A fitted model's guesses for real and hypothetical materials (not first-principles results)

formula  theory  remark  result
Cr(110) on top of Ga-ended Ti$_2$GaC(0001)  ML-r2SCAN+rVV10  this method failed a lab check  work of separation W$_{sep}$ 3.63 J/m^2
monolayer WSi2N4 on Ag(100)  ML-r2SCAN+rVV10  -  unrelaxed separation energy per unit area 0.43 J/m^2